1. interface of In$_{x}$Ga$_{1-x}$As (x = 0.4375) with In$_{0.1875}$Al$_{0.4375}$Ga$_{0.375}$As$_{0.8125}$P$_{0.1875}$, pseudomorphic on InP(001): ML-HSE06 with spin–orbit coupling (remark: this method failed a lab check) valence band step from In$_{0.1875}$Al$_{0.4375}$Ga$_{0.375}$As$_{0.8125}$P$_{0.1875}$ to In$_{0.4375}$Ga$_{0.5625}$As 0.17 eV
2. hexagonal Pb$_{7}$Cl$_{2}$F$_{12}$ (P$\bar{6}$): ML-HSE06 estimated bandgap energy 5.42 eV